Properties predicted by machine learning (not simulated directly)

* triclinic WHg$_{2}$Cu$_{3}$KO$_{6}$ [P1]: ML-HSE06 hybrid DFT refractive index (RI) 2.25
* triclinic SnCd$_{2}$HfCsF$_{13}$ [P-1]: ML-PBEsol+U refractive index (RI) 1.516
* cubic Sc$_{5}$La$_{3}$O$_{12}$ [Ia-3d]: ML-r2SCAN meta-GGA refractive index (RI) 2.02
* cubic V$_{2}$Ge$_{4}$S$_{13}$ [Fd-3m]: ML-r2SCAN+rVV10 and HSE06 refractive index (RI) 2.85
* triclinic Tl$_{2}$Cs$_{2}$GeS$_{4}$ [P1]: ML-r2SCAN and r2SCAN+rVV10 refractive index (RI) 2.20
* trigonal GaAl$_{2}$F$_{9}$ [P-3m1]: ML-HSE06 hybrid DFT refractive index (RI) 1.370
* K3BO3 [P21/m]: ML-HSE06 hybrid DFT refractive index (RI) 1.532
* monoclinic SnPt$_{2}$O$_{6}$ [Pm]: ML-r2SCAN and HSE06 refractive index (RI) 2.43
* orthorhombic Y$_{2}$S$_{3}$ [Pnma]: ML-HSE06 hybrid DFT refractive index (RI) 2.59
* orthorhombic BaAgSO$_{4}$F [P2$_{1}$2$_{1}$2$_{1}$]: ML-HSE06 hybrid DFT refractive index (RI) 1.655
* Cs4BeP2 [R-3m]: ML-HSE06 hybrid DFT refractive index (RI) 2.11
* trigonal Ra$_{10}$P$_{6}$O$_{24}$Se [P-3]: ML-r2SCAN meta-GGA refractive index (RI) 1.74
* C2H6BaN8O4 [C2/c]: ML-r2SCAN and r2SCAN+rVV10 refractive index (RI) 1.69
* monoclinic Mo$_{2}$V$_{2}$O$_{11}$ [C2/c]: ML-r2SCAN meta-GGA refractive index (RI) 2.46
* Nd3TlSnS7 [P63]: ML-r2SCAN meta-GGA refractive index (RI) 2.60
* monoclinic In$_{2}$Y$_{3}$Ca$_{2}$RbTe$_{8}$ [C2/m]: ML-HSE06 hybrid DFT refractive index (RI) 2.78